ML estimates for real and hypothetical materials (not calculations).

Within ML-r²SCAN+rVV10 and r²SCAN, AlGa$_7$TeSe$_7$S$_4$ in P2$_1$, #4 is found to have a strongest infrared line of 348 cm-1.